Estimates, from a fitted model

For each compound: ML-estimated bulk modulus [GPa]; ML-estimated microhardness [gigapascals]; ML-estimated thermal conductivity λ [W/(m K)]; ML-estimated melting point T_m [kelvin]; ML-estimated enthalpy of formation from the elements [eV/atom]
Ni2Pt3, 243, 1.83, 74, 1700, -0.09
CrNbS4 (C2/m), 49.7, 3.75, 4.68, 1400, -1.02
Eu2C3, 70, 5.6, 4.19, 1600, -0.27
Ba3Sm4Al4TeO17, 120, 8.0, 1.53, 1900, -3.35
YZr4Cd (F-43m), 83, 3.26, 10.1, 1500, -0.16
Zn0.99Mn0.01S2H2, 23.5, 1.59, 3.38, 770, -0.53
Cu0.2Ni0.8, 175, 1.63, 139, 1500, -0.02
EuMoO4, 89, 6.3, 3.94, 1700, -2.76